| compound | space group | theory | Young's modulus E [GPa] |
|---|---|---|---|
| MgTa2Te2Se2S2 | C2/m | ML-r2SCAN+rVV10 | 47.7 |
| Cr7Ga5Ho | Imm2, orthorhombic | ML-r2SCAN | 171 |
| Ga3Co2Sc | Cmcm, orthorhombic | ML-r2SCAN | 139 |
| Sc3Pd4Na3Te14 | R3m, rhombohedral | ML-r2SCAN+rVV10 | 36.1 |
| Pt8MgCa3 | R3m, rhombohedral | ML-r2SCAN | 170 |
| Ho10ZnO16 | R3m, rhombohedral | ML-r2SCAN+rVV10 | 154 |
| Nb4GeC2Pt | P-6m2, hexagonal | ML-r2SCAN | 247 |
| In4AlN3 | P63/mmc | ML-r2SCAN+rVV10 | 119 |